Output of a DFT surrogate for possibly hypothetical materials:

S8H8O (P2_1/c, #14) by ML-r2SCAN + spin-orbit coupling → valence spin splitting 0.00 meV